Surrogate-model predictions

Formula & Symmetry & Case & Theory & Result \\
\hline
Si$_{2}$N$_{2}$O & Cmc2$_{1}$, No. 36 & migration of the cobalt interstitial, orthorhombic, doubly positive & ML-predicted HSE06 hybrid DFT & migration barrier 0.47 eV \\
bixbyite In2O3 & Ia-3 & As on In's site next to Ba on In's site & ML-estimated HSE06 hybrid DFT & binding energy E$_{b}$ (positive means attraction) for neutral defects 2.49 eV \\